# Estimates from a network trained on simulations for known or invented materials (not simulated directly)

Formula & Space group & Method & ħω_p,min [eV] \\
\hline
orthorhombic YWC₂ & Pnma, #62 & ML-r2SCAN & 2.6 \\
orthorhombic Au₇SeS₂F₂ & Imm2, #44 & ML-r2SCAN & 0.7 \\
rhombohedral Zn₃CrIn₂Pd₆ & R3̄m, #166 & ML-r2SCAN & 3.7 \\
tetragonal Ca₂Ni₃NGe₄ & P4̄m2, #115 & ML-r2SCAN & 2.6 \\
orthorhombic NbNi₄ & Imma, #74 & ML-r2SCAN & 1.9 \\
orthorhombic Nb₂NiPtRh₂Au₂ & Amm2, #38 & ML-r2SCAN & 2.5 \\
tetragonal Ti₅Sn₂Pd & I4/mmm, #139 & ML-r2SCAN & 1.9 \\
tetragonal Ba₂₄TaGaPd₅Au₆ & I4/mmm, #139 & ML-r2SCAN & 1.1 \\
monoclinic GaAuZn₆ & C2/m, #12 & ML-r2SCAN & 6.5 \\
Li3Sn7TeAu2Se4 & C2 & ML-r2SCAN & 0.9 \\
Cu2InS3 & Cmc21 & ML-r2SCAN & 2.2 \\
HfTiMoCu & Cmmm & ML-r2SCAN & 4.0 \\
YbMn6Ge6 & P63/mmc & ML-r2SCAN & 1.6 \\
tetragonal Y₂PtIn & P4/mmm, #123 & ML-r2SCAN & 4.3 \\
orthorhombic Sr₅Rh₂Se₂ & Cmce, #64 & ML-r2SCAN & 0.6 \\